| compound | method | remark | valence offset (film less substrate) [eV] |
|---|---|---|---|
| Fm3̄m SnF₃(100)/Pmn2₁ Cu₂CdSiS₄(010) interface | ML-r2SCAN+rVV10 with HSE06 band edges | - | -2.08 |
| Fm3̄m SrO(100)/Pnma BaCl₂(001) interface | ML-r2SCAN+rVV10 with HSE06 band edges | - | 1.70 |
| P3̄m1 TiS₂(0001)/Pbca HfO₂(010) interface | ML-r2SCAN+rVV10 with HSE06 band edges | - | 2.19 |
| R3̄m NaInSe₂(101̄1)/F4̄3m BAs(111)B interface | ML-r2SCAN+rVV10 with HSE06 band edges | - | -1.58 |
| F4̄3m LiAlSi(110)/I4̄2d CuInSe₂(101) interface | ML-r2SCAN+rVV10 with HSE06 band edges | - | 0.78 |
| Pnma Ca₂SiO₄(110)/P6₃mc BeO(101̄0) interface, lattice match 3 | ML-r2SCAN+rVV10 with HSE06 band edges | - | 0.98 |
| R3̄m RbDyS₂(0001)/R3̄m RbLaO₂(101̄4) interface | ML-r2SCAN+rVV10 with HSE06 band edges | 4f levels left out | 1.02 |
| Fm3̄m CaS(100)/Pbca ZnAs(100) interface | ML-r2SCAN+rVV10 with HSE06 band edges | - | -1.29 |